Estimates, from a fitted model

Columns: ML-estimated volume modulus [GPa]; ML-estimated T_m [K]; ML-estimated total thermal conductivity [W m⁻¹ K⁻¹]; ML-estimated enthalpy of formation from the elements [eV/atom]; ML-estimated atomic volume Ω [Å³]
Fe2Tl = 96 1204 12.1 0.26 15.4
Ru2NaAs2 = 70 1387 11.8 -0.42 17.7
PbLi4O3 = 55 1242 3.21 -1.78 11.7
YbAsS4 = 33.7 1104 2.02 -0.92 23
FeIrO4 = 256 1556 19.6 -1.18 10.4
O5N6 = 6.7 204 2.85 0.20 14.1
B2Ti2O7 [Fd-3m, no. 227] = 167 1429 5.7 -2.97 9.9
PbAg3Al3S7 = 47.1 1171 0.427 -0.82 22